Estimates, from a fitted model

Columns: ML-estimated elastic constant C12 [GPa]; ML-estimated temperature of fusion [K]; ML-estimated shear modulus μ [gigapascals]; ML-estimated highest Raman-active frequency [cm⁻¹]; ML-estimated formation energy [eV/atom]
Al0.8Co6.28Fe0.04W0.88, 170, 1500, 100, 308, -0.10
AgCaF3, 51, 1100, 26, 415, -2.93
Fe2Ir2O7, 200, 1600, 80, 728, -1.21
K0.9Hg0.1, 3.4, 380, 1.3, 133, -0.05
AlCr3, 62, 1900, 90, 369, -0.15
AgCl6Cs2La, 17, 930, 9, 278, -2.19
SrLiF3 (Pm-3m), 42, 1200, 48, 390, -3.82
Br16CsFeK4Te2, 10, 700, 6.2, 237, -1.14
Ta3Ge, 130, 2500, 80, 205, -0.24
YCo2B2C, 140, 1900, 80, 1079, -0.49
C2Co2NY, 120, 1700, 90, 1242, -0.45
As7In5K6, 21, 1100, 15, 220, -0.51
Cd2Si, 42, 850, 33, 208, 0.02
Hf5V3Si10, 100, 2000, 110, 439, -0.67
ordered Cs0.5K0.5Cl, 7.9, 920, 9, 144, -2.28
Cu0.9Ni0.1F2, 65, 1100, 31, 581, -1.90
Mg0.85Ca0.15O, 80, 2500, 110, 578, -3.12
Cr3Ni2, 110, 1500, 90, 318, -0.01
PrRhSb5, 47, 1300, 38, 201, -0.60
Fe4LaNO12Si2, 120, 1500, 56, 1097, -2.27
Fe2.39Ga0.61O4, 140, 1700, 62, 684, -1.76
K3SbTe4, 9, 820, 5.0, 194, -0.77
Ga0.82Pd0.18, 40, 620, 39, 237, -0.29
Co0.92Ge0.08, 110, 1500, 77, 287, -0.06
Fe0.52Pd0.48, 80, 1600, 69, 249, -0.12
ordered Al0.5In0.5, 43, 580, 13, 215, 0.02
Ti3P, 110, 2000, 74, 421, -0.89
RbBr0.92Cl0.08, 5.5, 930, 6.6, 107, -2.04
CeGa, 30, 1500, 31, 171, -0.65
Zr0.75Nb0.25Se0.9, 74, 2000, 62, 257, -1.36
Sb0.74Pb0.26, 27, 730, 19, 140, -0.04
Cu0.96Au0.04, 120, 1300, 49, 258, -0.01